Estimates, from a fitted model

# ML-estimated Debye temperature [K]; ML-estimated bulk modulus [GPa]; ML-estimated volume per atom [Å³]
AuGe = 182 95 18.7
Bi2BaP2 = 168 37.0 30
Ir2SnB2 = 295 216 12.8
Ti11O18 = 647 196 10.7
Cs3H5Rh = 145 12.1 24
PbNbSe2 (P-6m2) = 164 62 24
Pd4Fe12La = 330 130 14.3
Ni2BW = 417 291 10.4
Pd2NbDy3Nd2O14 = 402 158 12.9
CuGe2Si3 = 416 90 18.4
MnSeY2 (Cmcm) = 278 68 23
V5O8 = 609 193 10.0
MoTiNbN3 = 695 316 10.2
MgCo2C2 = 530 163 10.1
SnTb2S2 = 237 62 24
PbPdNa = 163 45.9 23
Na0.9Tl0.1YbS2 = 267 53 22
RuCaSr = 195 37.1 30
Zn5Rh4Ge6 = 331 128 15.3
Pt2InNd2 = 208 92 23
Pd4Sb4.92Sn7.08 = 217 79 24
LaFeP0.8As0.2O = 357 98 16.8
SrAs1.4Sb0.6Cu2 (I4/mmm) = 235 63 20
Sr2CuTe0.91W0.09O6 = 392 128 12.5